# Approximate values from a learned model (not first-principles results)

SnGaN2 in P6/mmm, hexagonal | ML-r2SCAN+rVV10 | interband contribution to ε_2 at 0.5 eV 1.7
Ba6SiTi5O18 in P3m1 | ML-r2SCAN | energy of the next conduction band above the lowest one 0.0 eV
Hf2Zr3C4 in P-3m1, trigonal | ML-r2SCAN | reflectance at a wavelength of 633 nm 43 %
Li2Cu(NO3)4 in P2_1/c, monoclinic | ML-r2SCAN+U | ρ_calc 2.4 g cm⁻³